Machine-learning estimates, not calculations

Q: What does ML-predicted r2SCAN+rVV10 give for Ag (111) grown on zinc-blende BN (111)B (remark: this method failed a lab check: work of separation)?
A: The ideal work of separation is 1.12 J m-2.

Task: estimate the ML-predicted r2SCAN+rVV10 result for HfMo2 (100) grown on Ag2ZnSnS4 (001) (remark: this method failed a lab check: work of separation).
Answer: ideal work of separation 3.53 J m-2